Estimated by a model fitted to DFT

## Pm-3m Ba3SnO(111) on I4/mmm Bi2O2Te(101)
ML-predicted r2SCAN+rVV10 results
remark: this method failed a lab check: work of separation
work of separation: 1.7 J/m2

## cubic Li3Sb (111) deposited on zinc-blende BeTe (111)B
ML-predicted r2SCAN+rVV10 results
work of separation: 0.9 J/m2

## cubic HoTl (110) deposited on monoclinic Lu2WO6 (101)
ML-predicted r2SCAN+rVV10 results
remark: this method failed a lab check: work of separation
work of separation: 2.1 J/m2

## Pbca HfO2(010) on Pna21 ZnSiN2(010)
ML-predicted r2SCAN+rVV10 results
work of separation: 4.1 J/m2

## I4/mmm Bi2O2Se(101) on Cmme Pb2OClF(111)
ML-predicted r2SCAN+rVV10 results
work of separation: 1 J/m2

## Ir (001) deposited on B-terminated W2B (001)
ML-predicted r2SCAN+rVV10 results
remark: this method has passed no lab check, and failed one on pairs that react
work of separation: 5.3 J/m2

## cubic Cu3Au (111) deposited on cubic LuMg (100)
ML-predicted r2SCAN+rVV10 results
work of separation: 3.3 J/m2

## P6/mmm ZrB2(11-20) on Fm-3m Th(111)
ML-predicted r2SCAN+rVV10 results
work of separation: 3.6 J/m2